Q: What does an ML model of a dielectric-dependent hybrid + spin-orbit coupling give for Y0.5Bi0.5Al0.5Lu0.5O3/BaZrO3 on PrScO3(001) (remark: this method failed a lab check)?
A: The Ec(BaZrO3) - Ec(Y0.5Bi0.5Al0.5Lu0.5O3) is -0.12 eV.

Q: What does ML-DD-RSH-CAM give for the point defect In_Pt in Sn2In6PtO9 [Fm-3m, no. 225] (remark: further charges may be stable)?
A: The (+/0) level relative to the valence band maximum is 1.95 eV.

Q: What does ML-r2SCAN+rVV10 with HSE06 band edges give for F-43m InP(110) on F-43m TmNiSb(110), fit 2 (remark: 4f levels left out)?
A: The Ev(InP) - Ev(TmNiSb) is -1.04 eV.

Q: What does ML-r2SCAN with HSE06's shift give for non-crystalline GeSeS (atomic ratio Ge:Se:S = 9:84:7) (remark: a learned potential made the glass; this method failed a lab check)?
A: The estimated E_Tauc is 1.59 eV.

Q: What does ML-r2SCAN with HSE06 band edges give for the point defect Cu_Zr in Cu2Ga3ZrP3O15 [I-4m2, no. 119] (optimal growth conditions for forming the defect) (remark: further charges may be stable)?
A: The formation energy for EF in the middle of the band gap is -0.17 eV.

Q: What does ML-r2SCAN+rVV10 give for orthorhombic SrSn(111)/cubic CoSi2(110) (remark: this method failed a lab check)?
A: The work of separation per unit area is 1.84 J/m^2.

Q: What does ML-r2SCAN meta-GGA give for non-crystalline La20Si11.7Sc3.4Al2.6O62.3 (remark: a learned potential made the glass)?
A: The formation energy is -3.47 eV per atom.

Task: estimate the ML-r2SCAN on a learned potential's paths result for vacancy-mediated sulfur self-diffusion in P5S8 [C2/m, no. 12] (ion charge: -2, path: the easiest).
Answer: migration energy ΔEm 0.91 eV